Rough figures, taken from calculations and perturbed at random.

For the Si-doped Ir Σ11(113) grain boundary (substitution at the loose site), the segregation energy per defect expected from approximate LDA (VASP, on a learned potential's structure, mesh ang: 32) is -0.31 eV.
Estimated segregation energy per defect for a Σ5(210) grain boundary in rhodium with boron occupying interstice 1 and phosphorus replacing the host atom at the spacious site (approximate r²SCAN (VASP, on a learned potential's structure, grain ang: 14, mesh ang: 32, relaxed ang: 9)): about -1.16 eV.
Question: For a (10-11) grain boundary in Ru with C in hole 2 and N in hole 3, what is the segregation energy per defect in approximate LDA (VASP, on a learned potential's structure, mesh ang: 32)? Answer: about -0.87 eV.
With exchange and correlation described by approximate HSE06 (VASP, on a learned potential's structure, coarse mesh), the segregation energy per defect for configuration 2 of the (110) twist grain boundary (Σ = 3) of Cu with S inserted in cavity 3 and the tight lattice site left vacant is about -0.75 eV.
System: a Σ5(210) GB in Rh with interstitial S at site 1; functional: approximate r2SCAN; segregation energy per defect: -1.69 eV.
The approximate r²SCAN (VASP, on a learned potential's structure, cutoff ev: 450, mesh ang: 32) result for the segregation energy per defect of a Σ5 twist (100) grain boundary in Cu with S in hole 2 and S in hole 3 and C for its roomy atom and its tight atom taken out is -0.68 eV.
The segregation energy per defect obtained with approximate r²SCAN (Ansatz, on a learned potential's structure, mesh ang: 32) for a Σ3(112) CSL boundary in W hosting nitrogen in interstitial void no. 1 is about -1.39 eV.
